# Values estimated by a neural network for possibly hypothetical materials (not calculations)

Rh(111) on La2SiO5(100) (X1 oxyorthosilicate structure) by ML-r²SCAN+rVV10 (remark: this method failed a lab check) → work of separation (WoS) 1.2 J/m2
K(110)/VSi-terminated V$_3$Si(001) interface by ML-r²SCAN+rVV10 (remark: this method failed a lab check) → work of separation (WoS) 1.1 J/m2
Tl(0001)/Nb$_2$O$_5$(110) interface by ML-r²SCAN+rVV10 (remark: this method failed a lab check) → work of separation (WoS) 0.6 J/m2
AgMg(110) on ZnF2(110) (rutile structure) by ML-r²SCAN+rVV10 (remark: this method failed a lab check) → work of separation (WoS) 1.1 J/m2
Fe(110) on CaO(110) (rock salt structure) by ML-r²SCAN+rVV10 (remark: this method failed a lab check) → work of separation (WoS) 1.9 J/m2
Pt(111)/Ti-terminated TiB$_2$(0001) interface by ML-r²SCAN+rVV10 (remark: this method failed a lab check) → work of separation (WoS) 6.2 J/m2
Ca(111)/YF$_3$(001) interface by ML-r²SCAN+rVV10 (remark: this method failed a lab check) → work of separation (WoS) 1.0 J/m2
Cu(111)/Si-terminated RuSi(111) interface by ML-r²SCAN+rVV10 (remark: this method failed a lab check) → work of separation (WoS) 3.0 J/m2
Rh(001)/N-terminated Ta$_2$N($\bar{1}$2$\bar{1}$1) interface by ML-r²SCAN+rVV10 (remark: this method failed a lab check) → work of separation (WoS) 4.7 J/m2
Ga(010)/Sr-terminated SrZrO$_3$(010) interface by ML-r²SCAN+rVV10 (remark: this method failed a lab check) → work of separation (WoS) 1.0 J/m2
Al(111)/RuB$_2$(110) interface by ML-r²SCAN+rVV10 (remark: this method failed a lab check) → work of separation (WoS) 2.9 J/m2
Bi(0001) on CuAlO2(01−12) (delafossite structure) by ML-r²SCAN+rVV10 (remark: this method failed a lab check) → work of separation (WoS) 0.5 J/m2
Pd(111)/SnO(001) interface by ML-r²SCAN+rVV10 (remark: this method failed a lab check) → work of separation (WoS) 2.3 J/m2
Pb(001)/α-cristobalite-type SiO$_2$(111) interface by ML-r²SCAN+rVV10 (remark: this method failed a lab check) → work of separation (WoS) 0.4 J/m2
Ta(110)/CaWO$_4$(112) interface by ML-r²SCAN+rVV10 (remark: this method failed a lab check) → work of separation (WoS) 1.6 J/m2
CuPd(110)/B-terminated AlB$_2$(10$\bar{1}$4) interface by ML-r²SCAN+rVV10 (remark: this method failed a lab check) → work of separation (WoS) 3.4 J/m2
Pb(001) on ZrSi(111) (FeB structure) by ML-r²SCAN+rVV10 (remark: this method failed a lab check) → work of separation (WoS) 1.3 J/m2
Sc(0001)/Ti$_2$N(101) interface by ML-r²SCAN+rVV10 (remark: this method failed a lab check) → work of separation (WoS) 3.3 J/m2
Ir(111) on Sr-ended SrMoO3(001) (cubic perovskite structure) by ML-r²SCAN+rVV10 (remark: this method failed a lab check) → work of separation (WoS) 1.7 J/m2
Zr(0001)/NiSi(111) interface by ML-r²SCAN+rVV10 (remark: this method failed a lab check) → work of separation (WoS) 4.2 J/m2
TiN(001)/Pt-terminated PtCoO$_2$(0001) interface by ML-r²SCAN+rVV10 (remark: this method failed a lab check) → work of separation (WoS) 4.1 J/m2
K(110)/polar orthorhombic hafnia-type ZrO$_2$(100) interface by ML-r²SCAN+rVV10 (remark: this method failed a lab check) → work of separation (WoS) 0.6 J/m2
NiAl(110)/MoSi$_2$(101) interface by ML-r²SCAN+rVV10 (remark: this method failed a lab check) → work of separation (WoS) 3.2 J/m2
CuPd(110)/MgF$_2$(110) interface by ML-r²SCAN+rVV10 (remark: this method failed a lab check) → work of separation (WoS) 0.6 J/m2
Na(110)/V-terminated V$_2$AlC(0001) interface by ML-r²SCAN+rVV10 (remark: this method failed a lab check) → work of separation (WoS) 1.4 J/m2
W(110) on CoSi2(110) (fluorite structure) by ML-r²SCAN+rVV10 (remark: this method failed a lab check) → work of separation (WoS) 4.9 J/m2
CuZn(110)/Ni$_2$B(112) interface by ML-r²SCAN+rVV10 (remark: this method failed a lab check) → work of separation (WoS) 3.5 J/m2
Cr(110) on Ga2O3(01−12) (corundum structure) by ML-r²SCAN+rVV10 (remark: this method failed a lab check) → work of separation (WoS) 2.5 J/m2
W(110)/B$_2$O$_3$(01$\bar{1}$1) interface by ML-r²SCAN+rVV10 (remark: this method failed a lab check) → work of separation (WoS) 0.7 J/m2
Ir(001)/W$_2$C(111) interface by ML-r²SCAN+rVV10 (remark: this method failed a lab check) → work of separation (WoS) 4.9 J/m2
Sc(0001)/MgO(110) interface by ML-r²SCAN+rVV10 (remark: this method failed a lab check) → work of separation (WoS) 2.5 J/m2
Ir(111) on Ti-ended Ti5Si3(0001) (Mn5Si3 structure) by ML-r²SCAN+rVV10 (remark: this method failed a lab check) → work of separation (WoS) 5.1 J/m2